ML-r²SCAN+rVV10 predicts that CdCaLi<sub>2</sub>Br<sub>6</sub> (space group P2<sub>1</sub>/c) has an effective mass of holes of 2.94 m₀. ML-r²SCAN+rVV10 gives ZnNaAsS<sub>4</sub> (space group I-4) a predicted E<sub>gap</sub> of 2.39 eV. ML-r²SCAN predicts that InRbO<sub>2</sub> (space group I4/mmm) has a formation enthalpy of -1.66 eV atom⁻¹. ML-r²SCAN+rVV10 with HSE06 band edges gives orthorhombic BaI<sub>2</sub>(100)/trigonal HfS<sub>2</sub>(0001) a valence band lineup (BaI<sub>2</sub> measured from HfS<sub>2</sub>) of 0.03 eV. ML-HSE06 gives AlHf<sub>2</sub>Pt (space group Fm-3m) a predicted E<sub>gap</sub> of 0.00 eV. ML-r²SCAN+rVV10 with HSE06 band edges predicts that a film of orthorhombic Ni<sub>2</sub>Si(100) on 6H SiC(0001)B (remark: this method failed a lab check) has an E<sub>c</sub> − E<sub>F</sub> at the interface of 1.38 eV. ML-r²SCAN+rVV10 gives non-crystalline lanthanum aluminum oxide (Al/(La+Al) = 0.3) (remark: a learned potential made the glass) an elastic modulus of 85 GPa. ML-r²SCAN gives non-crystalline Hf–N (42 at.% Hf and 58 at.% N, 2.617 g/cc) (remark: a learned potential made the glass) a static relative permittivity of 20.0. ML-r²SCAN predicts that crystalline PtW on a-ZrO<sub>2</sub> (remark: a learned potential made the glass) has an unrelaxed work of separation of 3.04 J m⁻². ML-r²SCAN gives PuTa<sub>3</sub>Ni<sub>2</sub>As<sub>2</sub>Rh<sub>2</sub> (space group I-4m2) a formation enthalpy of -0.61 eV atom⁻¹. ML-HSE06 gives the (001) surface of Cu2CdGeTe4 (space group I-42m) (from the bulk band edges) an ionisation energy of 4.92 eV. ML-r²SCAN with HSE06 band edges gives MoP on CdS(0001) (remark: this method failed a lab check) an E<sub>c</sub> − E<sub>F</sub> at the interface of 0.23 eV. ML-r²SCAN+rVV10 gives Ag<sub>3</sub>RhAs<sub>3</sub> (space group P1) a formation enthalpy of -0.07 eV atom⁻¹. ML-r²SCAN gives the (22-1) surface of SnKS<sub>3</sub> (space group C2/m) (from the bulk band edges) an ionisation energy of 5.62 eV. ML-r²SCAN predicts that Zn dissolved in Ni at 400 K has a free energy of grain boundary segregation of -0.18 eV. ML-HSE06 predicts that Nd<sub>2</sub>O<sub>4</sub> (space group C2/m) (remark: 4f levels left out) has a predicted E<sub>gap</sub> of 5.30 eV. ML-r²SCAN gives non-crystalline ZrAlO<sub>x</sub> (Zr:Al = 92:8) (remark: a learned potential made the glass) a static relative permittivity of 23.0. ML-r²SCAN with HSE06's shift gives non-crystalline Sr<sub>0.66</sub>Ti<sub>0.34</sub>O<sub>x</sub> (remark: a learned potential made the glass; this method failed a lab check) a predicted optical band gap (Tauc) of 4.71 eV. ML-r²SCAN+rVV10 gives NpNaCs<sub>2</sub>Cl<sub>6</sub> (space group Fm-3m) an effective mass of holes of 20.9 m₀. ML-r²SCAN with HSE06 band edges gives a fluorine vacancy in LiAsF<sub>6</sub> (space group R-3) (remark: further charges may be stable) a (0/+1) thermodynamic transition level above the valence band edge of 4.82 eV. ML-HSE06 gives KNaNd2Zr8Ge4O24 (space group Pm) (remark: 4f levels left out) a predicted E<sub>gap</sub> of 3.39 eV. ML-r²SCAN+rVV10 gives the sodium plutonium oxide Na2PuO3 (space group P2_1/m) an electron band mass of 10.9 m₀. ML-r²SCAN+rVV10 gives V<sub>2</sub>IrS<sub>6</sub> (space group P-1) an electron band mass of 3.4 m₀. ML-r²SCAN+rVV10 predicts that TePtS<sub>3</sub> (space group P2) has a κ<sub>L</sub> (avg., isotopically pure, 300 K, r2SCAN-BTE) of 5.6 W m⁻¹ K⁻¹.